Surrogate-model predictions

Formula	Symmetry	System	Method	Remark	Result
rutile TiO2	-	As replacing an O atom paired with Br in place of one O atom	ML-estimated HSE06	shallow levels aren't counted	+6/+4 ionization level above the VBM 1.72 eV
bixbyite In2O3	Ia-3	C_In-Zr_In complex	surrogate HSE06	-	binding energy (positive if they attract) (C_In(+1) + Zr_In(+1) + e⁻ → C_In–Zr_In(+1)) 0.2 eV
rhombohedral perovskite LaAlO3	-	Cl on the O sublattice immediately neighbouring one Ta atom in place of a host La atom	surrogate HSE06	-	charge-neutral pair binding energy 0.99 eV
GeO2	-	+1 state of mobile interstitial Ga, rutile	ML-estimated r2SCAN	-	migration energy 0.54 eV
beta-Si3N4	P63/m	O on N's site next to interstitial Fe	ML-HSE06	-	binding energy (positive if they attract) (between neutral defects) 1.34 eV
3C-SiC	-	nearest-neighbor pair of the C vacancy and As at a Si site	estimated HSE06	shallow levels aren't counted	transition level above valence band (+2/+1) 0.98 eV
Si	Fd-3m	Li migration by the vacancy mechanism, diamond-cubic, on Si's site, paired with a vacancy of Si, charge -1	ML-predicted r2SCAN	-	activation energy for migration 1.7 eV
bulk hexagonal BN	-	1NN complex of N substituting for B with interstitial Li	estimated HSE06	shallow levels aren't counted	transition level for 0/-1 relative to the VBM 4.38 eV
tetragonal SrTiO3	-	complex of one P atom in place of a host Sr atom and Zn substituting for Sr at nearest-neighbour separation	surrogate HSE06	shallow levels aren't counted	E(-1/-3) − E_VBM 3.28 eV
α-quartz SiO2	P3221	Zn on Si's site next to interstitial Cu	surrogate HSE06	shallow levels aren't counted	transition level below conduction band (0/-1) 5.26 eV
baddeleyite-type HfO2	-	Li_Hf substitutional defect paired with Ti occupying one Hf site at nearest-neighbour distance	ML-estimated HSE06	shallow levels aren't counted	ε(-3/-4) referenced to the valence band edge 4.62 eV
wurtzite AlN	P63mc	C_N-Zn_Al complex	estimated HSE06	shallow levels aren't counted	transition level above valence band (+2/0) 1.11 eV
Al2O3	-	interstitially diffusing N [-1], corundum	ML-predicted HSE06	-	diffusion barrier 1.95 eV
diamond	-	Cl_C-S_C pair	ML-HSE06	shallow levels aren't counted	+3/+2 thermodynamic level (from VBM) 0.94 eV
monoclinic Ga2O3	-	Ag_Ga-As_Ga complex	ML-estimated HSE06	shallow levels aren't counted	transition level for +2/+1 relative to the VBM 0.81 eV
InGaZnO4	P2/m	Mn on the In sublattice immediately neighbouring one Nb atom in place of a host Zn atom, an ordered alloy	ML-estimated HSE06	shallow levels aren't counted	thermodynamic +4/+3 level above the valence band 0.02 eV